Compound & Method & Remark & Electron injection barrier [eV] \\
\hline
NbCr2 on 4H-SiC(0001) & ML-r²SCAN with HSE06 band edges & this method failed a lab check & 1.26 \\